Surrogate-model predictions

[ML-estimated HSE06] monoclinic HfO2, P-on-Hf substitution next to one K atom in place of a host Hf atom: binding energy (attraction positive) for K_Hf(+1) + P_Hf(+1) → K_Hf–P_Hf(+2) = 1.35 eV
[surrogate HSE06] 4H-SiC [P63mc], single S atom replacing Si with Ti occupying one Si site as its nearest neighbour: association energy for S_Si(0) + Ti_Si(-1) → S_Si–Ti_Si(-1) = 0.65 eV
[estimated HSE06] wurtzite GaN [P63mc], Ga_i-N_i complex: reaction energy gain for Ga_i(+1) + N_i(-1) → Ga_i–N_i(0) = 2.43 eV
[ML-predicted HSE06] alpha-Al2O3 [R-3c], complex of a Hf_Al substitution and a Te_O substitution (remark: shallow levels aren't counted): energy of the +2/+1 transition above the valence band top = 1.72 eV
[ML-predicted HSE06] α-quartz SiO2, Ba substituting for Si next to interstitial Na (remark: shallow levels aren't counted): transition level above valence band (+1/0) = 1.75 eV
[surrogate HSE06] wurtzite AlN, Cd-on-Al substitution with Li occupying one Al site as its nearest neighbour (remark: shallow levels aren't counted): +1/0 level relative to the VBM = 0.39 eV
[ML-HSE06] hexagonal La2O3, As atom at an interstitial site with charge +1: hopping barrier for long-range diffusion = 1.08 eV
[ML-HSE06] ZB GaAs, Ga on As's site next to Re on Ga's site (remark: shallow levels aren't counted): -1/-2 thermodynamic level (from VBM) = 1.21 eV
[ML-estimated HSE06] crystalline InGaZnO4, with Ga and Zn ordered in rows, Mg on Zn's site next to Ti on Zn's site: complex binding energy for total charge +2 = 0.05 eV
[estimated r2SCAN] zinc-blende GaP, interstitial Au, q = +1: hopping barrier for long-range diffusion = 0.52 eV
[ML-estimated HSE06] monoclinic ZrO2 [P21/c], nearest-neighbour configuration of the Ca_Zr substitutional defect and S occupying one O site (remark: shallow levels aren't counted): transition level above valence band (+4/+2) = 1.44 eV
[surrogate HSE06] beta-Si3N4, In_Si-Zn_Si complex: binding energy of the neutral pair = 0.54 eV
[estimated HSE06] bixbyite Sc2O3, Te on O's site next to Ti on Sc's site: neutral binding energy = 0.8 eV
[ML-estimated r2SCAN] In2O3 [Ia-3], C_int [+2], bixbyite: energy barrier for diffusion (excluding formation) = 1.58 eV
[surrogate HSE06] β-Ga2O3, complex of Mn substituting for Ga and a Li atom at an interstitial site (remark: shallow levels aren't counted): +2/+1 thermodynamic level (from VBM) = 1.26 eV